ML-HSE06 gives PbCsI2Br [I4/mcm, #140] a predicted band-gap energy of 2.09 eV.